ML-r²SCAN shifted to the HSE06 gap predicts that ordered AgIn0.5Ga0.5Po2 (space group I-4, No. 82) has a Δn(589 nm) of 0.09.